Estimated by a model fitted to DFT

compound  case  theory  binding energy (positive if they attract) (Zr_Ti(0) + N_i(+4) → Zr_Ti–N_i(+4)) [eV]
rutile (titanium dioxide)  N–Zr complex (Nᵢ–Zr_{Ti})  ML-HSE06  0.01